ML estimates for known or invented materials (not calculations):

Crystal, Symmetry, Case, Method, Remark, Result
CaF₂(110) with a Ru(0001) overlayer, -, -, ML-r²SCAN+rVV10 with HSE06 band edges, -, electron barrier 4.3 eV
"a-In₂O₃–Ga₂O₃–GeO₂ (44.5 mol% In₂O₃, 37.3 mol% Ga₂O₃, 18.2 mol% GeO₂)", -, -, ML-r²SCAN+rVV10, a learned potential made the glass, density 6.0 g/cm³
rhombohedral Sr₅Si₈O₂₁, #167, -, ML-PBE0, -, electronic permittivity 2.5
amorphous B32N55C9H4 at 3.013 g/cm³, -, -, ML-r²SCAN+rVV10, a learned potential made the glass, Young's modulus 460 GPa
LiB6N, Cmce, -, ML-HSE, -, estimated band gap 2.7 eV
"CdMgS (25% Cd)–GaAs heterointerface, strained to GaAs (001)", -, -, ML-HSE06 with spin–orbit coupling, this method failed a lab check, hole barrier from the first layer into the second -2.2 eV
"Ba₀.₅Pb₀.₅Hf₀.₂₅Ge₀.₇₅O₃–YScO₃ heterointerface, strained to SrSnO₃ (001)", -, -, an ML model of a dielectric-dependent hybrid with spin–orbit coupling, this method failed a lab check, electron barrier from the first layer into the second 3.0 eV
tetragonal MnMgSi, #129, "Mg/Mn site exchange, charge: 0", ML-r²SCAN, -, energy to exchange two nearby atoms 1.2 eV
orthorhombic CuZn₁₀Al₂La₆, #38, -, ML-r²SCAN, -, energy of formation -0.4 eV/atom
"F-43m ZnS(110) on Fm-3m CaF2(110), fit 3", -, -, ML-r²SCAN+rVV10 with HSE06 band edges, -, valence offset (film less substrate) 4.3 eV
orthorhombic YNbO₈Se₂, #64, -, ML-r²SCAN, -, mean electron mass 2.2 m_e
a-Si₀.₅₈Ca₀.₄₂O₀.₅₆N₀.₆₈, -, -, ML-r²SCAN+rVV10, a learned potential made the glass, density 2.9 g/cm³
Li2SiF6, P-3m1, -, "ML-r²SCAN+rVV10, averaged at 300 K", -, mean hole mass 7 mₑ
amorphous Ni74La20P6, -, -, ML-r²SCAN, a learned potential made the glass, density 7.9 g/cm³
tetragonal BiNd₂, #139, -, ML-r²SCAN, -, energy of formation -0.9 eV/atom
Fe3Hf on amorphous ZrO2, -, -, ML-r²SCAN, a learned potential made the glass, unrelaxed work of separation 3.4 J/m²